Estimated by a model fitted to DFT

| Compound | Space group | Case | Method | Migration barrier [eV] |
|---|---|---|---|---|
| Sc₂O₃ | Ia3̄ | Brᵢ diffusion, bixbyite, charge state -1 | ML-estimated r2SCAN | 1.66 |
| CdTe | - | V_Cd-mediated Nb_Cd diffusion, charge state +1 | ML-r2SCAN | 1.42 |
| ZrN | Fm3̄m | V_Zr-mediated Zn_Zr diffusion, rock-salt | surrogate r2SCAN | 3.39 |
| HfO2 | Pca21 | In migration by the interstitial mechanism, polar orthorhombic, charge +1 | estimated r2SCAN | 1.63 |
| Y₂O₃ | Ia3̄ | Nᵢ diffusion, bixbyite, charge state -1 | ML-r2SCAN | 1.51 |
| ZnSe | - | Pdᵢ diffusion, charge state +1 | ML-estimated r2SCAN | 0.27 |
| WSe₂ | P6₃/mmc | Sbᵢ diffusion, bulk 2H, charge state +1 | ML-HSE06 | 1.14 |
| YF₃ | Pnma | Snᵢ diffusion, orthorhombic, charge state +2 | ML-HSE06 | 1.35 |
| BeO | P6₃mc | V_Be-mediated Sr_Be diffusion, wurtzite, charge state -2 | ML-estimated r2SCAN | 2.39 |
| CaF₂ | Fm3̄m | Hfᵢ diffusion, fluorite-type, charge state 0 | ML-r2SCAN | 1.3 |
| Si | - | Crᵢ diffusion, charge state -1 | estimated HSE06 | 0.84 |
| ZnTe | F-43m | Be migration by the interstitial mechanism, zinc-blende, charge +2 | ML-r2SCAN | 0.51 |
| Y3Al5O12 | Ia-3d | In migration by the interstitial mechanism, garnet, charge +1 | surrogate r2SCAN | 0.71 |
| GaN | - | Auᵢ diffusion, charge state -1 | surrogate r2SCAN | 1.15 |
| GeO2 | P3121 | I migration by the vacancy mechanism, α-quartz, on O's site, paired with a vacancy of O, charge +3 | ML-estimated HSE06 | 2.99 |
| GaAs | - | V_As-mediated Si_As diffusion, charge state -2 | estimated r2SCAN | 2.72 |
| MgO | - | V_Mg-mediated Y_Mg diffusion, charge state -1 | estimated r2SCAN | 2.93 |
| ZnS | F-43m | Nb migration by the interstitial mechanism, zinc-blende, charge +2 | ML-estimated r2SCAN | 1.08 |
| InP | - | Cᵢ diffusion, charge state -2 | ML-HSE06 | 1.3 |
| AlAs | - | Gaᵢ diffusion, charge state +1 | ML-r2SCAN | 1.17 |
| HfSiO₄ | I4₁/amd | V_O-mediated Se_O diffusion, zircon-type, charge state 0 | estimated r2SCAN | 4.23 |
| SnO₂ | P4₂/mnm | Sbᵢ diffusion, rutile, charge state +1 | ML-estimated r2SCAN | 0.75 |
| LaAlO₃ | R3̄c | Nᵢ diffusion, rhombohedral, charge state +1 | estimated r2SCAN | 1.84 |
| Si2N2O | Cmc21 | Pt migration by the interstitial mechanism, orthorhombic, charge +1 | ML-predicted r2SCAN | 0.64 |